Values estimated by a neural network (not first-principles results).

We ran ML-r2SCAN on amorphous Cu77Sc18Ta5 oxide (remark: a learned potential made the glass) and found that its static k value is 15.8.